# Surrogate-model predictions for materials that may not exist (not simulated directly)

crystal, space group, functional, remark, result
"crystalline HfNbN2/Al2O3 stack, with 2 interfacial O atoms per nm²", -, ML-r2SCAN, a learned potential made the glass, unrelaxed work of separation 3.56 J/m2
YZn2(11-20) surface, P6/mmm, ML-r2SCAN, -, electron work function 3.84 eV
YAu/GaN (0001) interface, -, ML-r2SCAN, -, interfacial energy γ 0.63 J/m2
NiSiBO4, I-4, ML-r²SCAN+U, -, modulus of rigidity 70 GPa